Estimates, from a fitted model

Columns: ML-estimated melting temperature T_m [kelvin]; ML-estimated formation enthalpy [eV/atom]; ML-estimated Young's modulus E [GPa]; ML-estimated highest Γ-point phonon frequency [cm⁻¹]; ML-estimated Debye temperature [K]
Pd3Si5, 1200, -0.37, 140, 390, 367
BO2 (Im-3, #204), 390, -1.94, 34.2, 1700, 374
InZr, 1800, -0.44, 145, 190, 309
Br6Rb3Sr, 930, -2.10, 16.3, 160, 132
B5CuF3O7, 980, -2.55, 102, 1600, 525
Al2Ni (P-3m1, #164), 1500, -0.47, 152, 320, 502
AgCs (Pm-3m, #221), 580, 0.01, 12.3, 100, 96.1
Be13Pr (Fm-3c, #226), 2000, -0.15, 261, 880, 889